Q: What does ML-r2SCAN+rVV10 give for the monoclinic Ca5MnS6(021) surface (C2)?
A: The E_vac − E_VBM is 4.50 eV.

Task: estimate the ML-r2SCAN result for the (010) surface of AcSbS3 (Pna21).
Answer: E_vac − E_VBM 5.51 eV

Q: What does ML-r2SCAN give for the monoclinic SrBiAlTiO6(010) surface (Pc)?
A: The E_vac − E_VBM is 6.17 eV.

Task: estimate the ML-r2SCAN result for the rhombohedral Al2NiMnO6(10-14) surface (R-3).
Answer: E_vac − E_VBM 6.58 eV

Q: What does ML-r2SCAN+rVV10 give for the (001) surface of Pa3ClO8 (C2/m)?
A: The E_vac − E_VBM is 7.33 eV.

Q: What does ML-r2SCAN give for the (10-10) surface of InAsSe3 (P32)?
A: The E_vac − E_VBM is 5.64 eV.

Task: estimate the ML-r2SCAN result for the monoclinic BaCr3Bi3O10(010) surface (C2/m).
Answer: E_vac − E_VBM 4.14 eV

Q: What does ML-r2SCAN+rVV10 give for the orthorhombic ordered Al0.25In0.75Te0.75S0.25(310) surface (P21212)?
A: The E_vac − E_VBM is 5.16 eV.

Task: estimate the ML-r2SCAN+rVV10 result for the trigonal Tl2GeF6(0001) surface (P-3m1).
Answer: E_vac − E_VBM 7.55 eV

Task: estimate the ML-r2SCAN+rVV10 result for the monoclinic AgSbO2(102) surface (P21).
Answer: E_vac − E_VBM 5.25 eV

Q: What does ML-r2SCAN give for the monoclinic Li10Au3Mg4GaNi2As10(10-1) surface (C2)?
A: The E_vac − E_VBM is 3.82 eV.

Q: What does ML-r2SCAN give for the tetragonal K2HgO2(105) surface (I4/mmm)?
A: The E_vac − E_VBM is 3.84 eV.

Task: estimate the ML-r2SCAN+rVV10 result for the (11-20) surface of HfSnN2 (R3m).
Answer: E_vac − E_VBM 4.41 eV

Q: What does ML-r2SCAN give for the (20-1) surface of AgRu(SeO4)2 (C2/m)?
A: The E_vac − E_VBM is 6.31 eV.

Task: estimate the ML-r2SCAN result for the triclinic Li2Al2CdGe4Pb3Se12(001) surface (P1).
Answer: E_vac − E_VBM 5.10 eV

Q: What does ML-r2SCAN give for the monoclinic Rb2BBr4(10-1) surface (P21/m)?
A: The E_vac − E_VBM is 5.16 eV.